These calculated values have been blurred a little, so none is exact

## monoclinic ZrO2 [P21/c], Cl on O's site next to Y on Zr's site
approximate HSE06 results
remark: the host may rearrange around Cl_O–Y_Zr(+2)
(2+/0) thermodynamic transition level above the valence band edge: 1.03 eV

## AlN, point defect Li(Al)
approximate HSE06 results
(+/0) thermodynamic transition level above the valence band edge: 0.83 eV

## monoclinic Ga2O3, (Ti(Ga) + V(O)) complex
approximate HSE06 results
(3+/+) thermodynamic transition level above the valence band edge: 2.74 eV

## α-Al2O3 [R-3c], Cl on O's site next to N on O's site
approximate HSE06 results
remark: the host may rearrange around Cl_O–N_O(-2); at or just beyond a band edge in HSE06
(0/2-) thermodynamic transition level above the valence band edge: 7.73 eV

## m-HfO2, (S(O) + W(Hf)) complex
approximate HSE06 results
remark: S_O–W_Hf(+8) may not be converged; S_O–W_Hf(+6) may not be converged; the host may rearrange around S_O–W_Hf(+6); the host may rearrange around S_O–W_Hf(+8); a level of S_O–W_Hf may be missing
(8+/6+) thermodynamic transition level above the valence band edge: 0.81 eV

## beta-Si3N4 [P63/m], C on N's site next to C on N's site
approximate HSE06 results
(0/2-) thermodynamic transition level above the valence band edge: 3.71 eV

## GaN, (Ge(Ga) + Mn(Ga)) complex
approximate HSE06 results
(2+/+) thermodynamic transition level above the valence band edge: 0.17 eV

## GaAs, (In(Ga) + V(Ga)) complex
approximate HSE06 results
remark: In_Ga–v_Ga can rearrange into a lower defect
(-/2-) thermodynamic transition level above the valence band edge: 0.84 eV